Estimates, from a fitted model

# ML-estimated enthalpy of formation [eV per atom]; ML-estimated compression modulus [GPa]; ML-estimated highest phonon frequency ω_max [cm⁻¹]; ML-estimated melting temperature [K]; ML-estimated thermal conductivity [W/m·K]
Se₂I is 0.00 13.2 261 511 1.17
Cs₄Ga₂₃ is -0.16 42.8 233 665 14.2
Ag0.9Sb0.1 is -0.01 89 148 1006 56
SrMnCo is 0.06 38.9 267 1038 3.87
SmCuBrO₂ is -2.28 59 657 1550 2.58
AlCoO₃ is -2.36 237 743 1918 11.4
MgH₂TeO₅ (C2/c) is -1.62 76 2365 1081 3.66
HfAl₁.₅Zn₁.₅ is -0.44 107 321 1549 41.7